Estimates, from a fitted model

For each compound: ML-estimated modulus of compression [GPa]; ML-estimated melting point [K]
Mg0.6Zn0.4S, 65, 1618
ZnIr, 221, 1725
AlInSe3, 33.9, 1190
Tl0.64Sn0.36Ni, 101, 1100
Ba3NaMnBr3F6, 48.0, 1133
EuWSe4, 32.6, 1226
Pr4Sm6Ru6O27, 154, 1938
Ba0.1Ce0.9MnO2.833, 144, 1945
YSi2I2, 23.2, 1122
CaYbC4N7 [P63mc, no. 186], 67, 1286
Cl2CsK5Mo4O12, 25.1, 1041
TiHGa, 116, 1253
TaGaTiC, 199, 2288
In0.2Co2.8O4, 212, 1690
La2MnCoSeO9, 106, 1453
Ni3.04Al0.88Ta0.0736Ti0.0064 [Pm-3m, no. 221], 181, 1548
Br2H8O8V3, 30.8, 823
ErTaIrO6, 173, 1848
Rh4B5, 261, 1822
Si2Rh, 183, 1582
Ba0.977Sr0.027Fe1.013Si1.985O7, 85, 1616
KAl0.8Fe0.2O2, 77, 1565
Tm2Hf2O7, 174, 2620
Na3LuF6, 47.4, 1212